Estimates from a network trained on simulations for materials that may not exist:

Within ML-r2SCAN, Ge3Yb5(100) in I4/mcm, No. 140 is found to have a work function of 3.17 eV.